{"formula": "Ge4Mg3", "sg": "I4/mmm", "xc": "ML-r2SCAN", "incompressibility [GPa]": 59}